Estimates from a network trained on simulations for materials that may not exist (not simulated directly)

Q: What does ML-r2SCAN give for the (011) surface of Mg2STe [Pmmn]?
A: The valence band maximum below the vacuum level is 5.4 eV.

Q: What does ML-r2SCAN give for the (011) surface of As2O5 [Pnma]?
A: The valence band maximum below the vacuum level is 9.0 eV.

Task: estimate the ML-r²SCAN+rVV10 result for the (201) surface of Nd2(CN2)NBr [Cmmm] (remark: 4f levels left out).
Answer: valence band maximum below the vacuum level 4.2 eV

Task: estimate the ML-r2SCAN result for a (110)-oriented surface of CaMnTiO4 [No. 74].
Answer: valence band maximum below the vacuum level 3.6 eV

Q: What does ML-r²SCAN+rVV10 give for a (010)-oriented surface of K2LiHgCl5 [No. 36]?
A: The valence band maximum below the vacuum level is 7.1 eV.

Q: What does ML-r²SCAN+rVV10 give for a (100)-oriented surface of Si6O7Cl10 [No. 11]?
A: The valence band maximum below the vacuum level is 7.9 eV.

Q: What does ML-r²SCAN+rVV10 give for a (100)-oriented surface of PdIn2Se4 [No. 14]?
A: The valence band maximum below the vacuum level is 5.6 eV.

Task: estimate the ML-r²SCAN+rVV10 result for a (0001)-oriented surface of Hg3Ga2Se6 [No. 146].
Answer: valence band maximum below the vacuum level 5.8 eV

Task: estimate the ML-r2SCAN result for the (001) surface of CsSc3In2Se6 [P-1].
Answer: valence band maximum below the vacuum level 3.1 eV

Task: estimate the ML-r2SCAN result for a (211)-oriented surface of Sr3Ca4Pb9Se16 [No. 82].
Answer: valence band maximum below the vacuum level 4.7 eV

Q: What does ML-r²SCAN+rVV10 give for a (111)-oriented surface of caesium telluride [No. 225]?
A: The valence band maximum below the vacuum level is 3.0 eV.

Q: What does ML-r²SCAN+rVV10 give for a (0001)-oriented surface of KSc(TeO4)2 [No. 164]?
A: The valence band maximum below the vacuum level is 6.5 eV.

Q: What does ML-r2SCAN give for a (010)-oriented surface of IrP2O2N3 [No. 8]?
A: The valence band maximum below the vacuum level is 5.9 eV.

Task: estimate the ML-r2SCAN result for a (10-13)-oriented surface of CaPtSO6 [No. 149].
Answer: valence band maximum below the vacuum level 6.1 eV

Q: What does ML-r²SCAN+U give for the (10-1) surface of CoVCl5 [C2/c]?
A: The valence band maximum below the vacuum level is 6.8 eV.

Q: What does ML-r2SCAN give for a (213)-oriented surface of strontia [No. 139]?
A: The valence band maximum below the vacuum level is 3.4 eV.

Task: estimate the ML-r²SCAN+U+rVV10 result for a (001)-oriented surface of CsWTcO7 [No. 28].
Answer: valence band maximum below the vacuum level 7.1 eV

Task: estimate the ML-r²SCAN+rVV10 result for a (10-1)-oriented surface of Zn9Ge2Te6 [No. 14].
Answer: valence band maximum below the vacuum level 4.7 eV

Q: What does ML-r²SCAN+rVV10 give for the (130) surface of Sc2VO5 [Cmc21]?
A: The valence band maximum below the vacuum level is 4.2 eV.

Q: What does ML-r²SCAN+rVV10 give for a (11-1)-oriented surface of InGa2As3 [No. 9]?
A: The valence band maximum below the vacuum level is 5.2 eV.

Task: estimate the ML-r2SCAN result for a (10-1)-oriented surface of BaGeS4 [No. 5].
Answer: valence band maximum below the vacuum level 5.7 eV

Q: What does ML-r²SCAN+rVV10 give for a (101)-oriented surface of NaGeNbO5 [No. 15]?
A: The valence band maximum below the vacuum level is 6.6 eV.

Task: estimate the ML-r2SCAN result for a (001)-oriented surface of Ba(BBr4)Br [No. 4].
Answer: valence band maximum below the vacuum level 7.5 eV

Task: estimate the ML-r²SCAN+rVV10 result for the (001) surface of K2Ba5F12 [P1].
Answer: valence band maximum below the vacuum level 6.4 eV

Q: What does ML-r2SCAN give for the (010) surface of Ba4Te3S [P2/c]?
A: The valence band maximum below the vacuum level is 4.4 eV.

Task: estimate the ML-r²SCAN+U result for a (131)-oriented surface of Ba7Mg2N6 [No. 12].
Answer: valence band maximum below the vacuum level 2.0 eV

Q: What does ML-r2SCAN give for a (010)-oriented surface of Cd4BeSe5 [No. 8]?
A: The valence band maximum below the vacuum level is 6.0 eV.

Q: What does ML-r2SCAN give for a (0001)-oriented surface of Ba24Zr5ReO36 [No. 147]?
A: The valence band maximum below the vacuum level is 1.7 eV.

Task: estimate the ML-r2SCAN result for a (001)-oriented surface of caesium dimolybdate [No. 2].
Answer: valence band maximum below the vacuum level 6.6 eV

Task: estimate the ML-r2SCAN result for a (100)-oriented surface of lithium hexafluoroantimonate(V) [No. 225].
Answer: valence band maximum below the vacuum level 10.3 eV

Task: estimate the ML-r²SCAN+rVV10 result for a (012)-oriented surface of Ba4Zr3O10 [No. 29].
Answer: valence band maximum below the vacuum level 4.2 eV

Task: estimate the ML-r²SCAN+rVV10 result for a (011)-oriented surface of CsTl3Br6 [No. 14].
Answer: valence band maximum below the vacuum level 6.2 eV